Calculated results with some random noise added

Within approximate DFT-HSE06, the Ge_Al-Ca_Al complex in alpha-Al₂O₃ is found to have a (+/2+) double donor level above the valence band of 0.73 eV. The Oᵢ-Hf_La complex in hexagonal La₂O₃ was studied in approximate DFT-HSE06, where its (+/2+) double donor level above the valence band equals 0.42 eV.